Surrogate-model predictions

{"compound": "4H-SiC", "system": "Ga_Si-Re_Si complex", "method": "ML-estimated HSE06", "binding energy (positive if they attract) (Ga_Si(-1) + Re_Si(0) → Ga_Si–Re_Si(-1)) [eV]": 0.12}
{"compound": "wurtzite GaN", "space_group": "P63mc", "system": "Be at a site normally held by Ga directly beside an interstitial Na atom", "method": "estimated HSE06", "binding energy (positive if they attract) (Fermi level at the valence band's top) [eV]": 0.44}
{"compound": "wurtzite AlN", "space_group": "P63mc", "system": "C on N's site next to Se on N's site", "method": "ML-estimated HSE06", "energy lowering upon pairing, C_N(-1) + Se_N(+1) → C_N–Se_N(0) [eV]": 0.65}
{"compound": "m-HfO2", "system": "Se substituting for O directly beside a single C interstitial", "method": "surrogate HSE06", "association energy for Se_O(0) + C_i(-2) → Se_O–C_i(-2) [eV]": 0.62}
{"compound": "θ-Al2O3", "system": "complex of tin replacing an aluminum atom and a titanium atom occupying an aluminum site", "method": "ML-HSE06", "binding energy (Fermi level at the conduction band's bottom) [eV]": -0.04}
{"compound": "monoclinic ZrO2", "system": "Sc on Zr's site next to interstitial Ni", "method": "estimated HSE06", "binding energy with the Fermi level at the host's own trapped hole's level [eV]": 0.48}
{"compound": "diamond (C)", "system": "interstitial Cl next to interstitial Mn", "method": "surrogate HSE06", "binding energy (positive if they attract) (Fermi level at the conduction band's bottom) [eV]": 1.96}
{"compound": "α-quartz SiO2", "space_group": "P3221", "system": "Ga on Si's site next to interstitial C", "method": "estimated HSE06", "binding energy of the -1 complex [eV]": 0.46}
{"compound": "HfSiO4", "space_group": "I41/amd", "system": "Mo_Hf substitution beside beryllium substituting for hafnium", "method": "ML-HSE06", "binding energy (Fermi level at the conduction band's bottom) [eV]": -1.5}
{"compound": "Hf0.5Zr0.5O2 in hafnia's polar orthorhombic form, with Hf and Zr in alternate (001) planes", "system": "complex of substitutional Mn on the Hf sublattice and Y at a Hf site", "method": "ML-predicted HSE06", "binding energy (positive if they attract) (Mn_Hf(-3) + Y_Hf(-1) → Mn_Hf–Y_Hf(-4)) [eV]": -0.37}
{"compound": "diamond cubic Si", "space_group": "Fd-3m", "system": "nearest-neighbour configuration of an interstitial Co atom and substitutional N on the Si site", "method": "estimated HSE06", "fixed-charge binding energy (q = 0) [eV]": 1.57}
{"compound": "β-Ga2O3", "system": "single Ga vacancy directly beside substitutional Ta on the Ga site", "method": "surrogate HSE06", "binding energy for all-neutral constituents [eV]": 5.85}
{"compound": "germanium", "system": "one N atom in an interstitial position adjacent to As on the Ge sublattice", "method": "estimated HSE06", "neutral-state association energy [eV]": 0.91}
{"compound": "cuprite (Cu2O)", "system": "single B atom replacing Cu in the first coordination shell of Na substituting for Cu", "method": "ML-HSE06", "complex binding energy for total charge +2 [eV]": 0.35}